Ge2 O7 Sr3 (space group P2₁/c) / ML-DFT (r2SCAN) / electronic permittivity by r2SCAN: 3.02
Br1 Li6 O5 P1 (space group F-43m) / ML-hybrid DFT (HSE06) / electronic permittivity: 2.66
Al3 In6 O20 P5 (space group P2₁/m) / ML-DFT (r2SCAN) / electronic permittivity: 3.87
YOF (space group Pbca) / ML-DFT (r2SCAN) / electronic permittivity by r2SCAN: 3.29
CsZn3GaS5 (space group Cmcm) / ML-hybrid DFT (HSE06) / electronic permittivity: 4.47
O8 Sn3 Zr1 (space group P-42₁m) / ML-DFT (r2SCAN) / electronic permittivity: 4.27
Cl6 In1 La1 Na2 (space group R3) / ML-hybrid DFT (HSE06) / electronic permittivity: 2.92
La1 Nb1 O6 Sr2 (space group Fm-3m) / ML-DFT (r2SCAN) / electronic permittivity by r2SCAN: 4.22
La2 O9 Zr3 (space group P6₃/m) / ML-r2SCAN0 / electronic permittivity: 3.60
La9 O20 Ru1 Y2 (space group P2₁/c) / ML-r2SCAN and HSE06 / electronic permittivity: 4.62
Dy2SiO5 (space group P21/c) / ML-hybrid DFT (HSE06) / electronic permittivity: 3.38
Al1 Sb1 Te1 Zn1 (space group Cc) / ML-DFT (r2SCAN) / electronic permittivity by r2SCAN: 9.2
Ca8 O16 Pb1 Sn3 (space group P-1) / ML-hybrid DFT (HSE06) / electronic permittivity: 3.61
Au2 O8 Sr5 (space group I4/mmm) / ML-hybrid DFT (HSE06) / electronic permittivity: 4.02
In1 K1 S2 (space group C2/c) / ML-DFT (r2SCAN) / electronic permittivity by r2SCAN: 4.13
melilite-type Ba₂CoSi₂O₇ / ML-r2SCAN+U and PBEsol+U / electronic permittivity: 3.12
H14 N4 O14 Zn5 (space group C2/m) / ML-hybrid DFT (HSE06) / electronic permittivity: 2.50
lithium peroxide (Li₂O₂) (space group Immm) / ML-hybrid DFT (HSE06) / electronic permittivity: 2.53
K2 Pa1 Te3 (space group C2/m) / ML-hybrid DFT (HSE06) / electronic permittivity: 5.06
Ba6 H26 Zn7 (space group P2₁3) / ML-hybrid DFT (HSE06) / electronic permittivity: 3.98
ordered Hg₀.₅Cd₀.₅Se₀.₅S₀.₅ (space group R3m) / ML-DFT (r2SCAN) / electronic permittivity by r2SCAN: 9.0
As2 Ca4 O9 (space group P-3c1) / ML-DFT (r2SCAN) / electronic permittivity by r2SCAN: 3.40
O6 Rh1 Sb1 Sn1 (space group Cmmm) / ML-DFT (r2SCAN) / electronic permittivity by r2SCAN: 5.42
Cu2 Mg3 S10 Zn6 (space group Pnma) / ML-hybrid DFT (HSE06) / electronic permittivity: 5.00